Surrogate-model predictions

α-Po (100) deposited on cubic FeCo (110) | estimated r2SCAN+rVV10 | work of separation W_sep: 2.09 J/m²
fcc Pt (111) deposited on orthorhombic CaH2 (011) | estimated r2SCAN+rVV10 (remark: this method failed a lab check: work of separation) | work of separation W_sep: 2.36 J/m²
Zn(0001) on V-ended VB2(0001) (aluminium diboride structure) | estimated r2SCAN+rVV10 (remark: this method has passed no lab check, and failed one on pairs that react) | work of separation W_sep: 3.52 J/m²
Im-3m V(111) on Fm-3m CoSi2(110) | estimated r2SCAN+rVV10 | work of separation W_sep: 4.58 J/m²
tetragonal TiGa3 (001) deposited on cubic Fe4N (110) | estimated r2SCAN+rVV10 | work of separation W_sep: 3.26 J/m²
cubic NbC (100) deposited on monoclinic TiO (20-1) | estimated r2SCAN+rVV10 | work of separation W_sep: 2.38 J/m²
bcc Ta (110) deposited on cubic ScNiSb (110) | estimated r2SCAN+rVV10 (remark: this method failed a lab check: work of separation) | work of separation W_sep: 3.06 J/m²
trigonal Ni2In3 (0001) deposited on trigonal Mg4Ta2O9 (0001) | estimated r2SCAN+rVV10 (remark: this method failed a lab check: work of separation) | work of separation W_sep: 0.65 J/m²
orthorhombic LaYO3 (100) deposited on orthorhombic SrHfO3 (010) | estimated r2SCAN+rVV10 | work of separation W_sep: 1.56 J/m²
η′-Cu6Sn5 (100) deposited on cubic Mo3Ga (110) | estimated r2SCAN+rVV10 | work of separation W_sep: 3.97 J/m²
C49 ZrSi2 (010) deposited on orthorhombic ZrGe2 (010) | estimated r2SCAN+rVV10 | work of separation W_sep: 4.15 J/m²
Pm-3m UO3(110) on P4/nmm NdOCl(001) | estimated r2SCAN+rVV10 | work of separation W_sep: 0.88 J/m²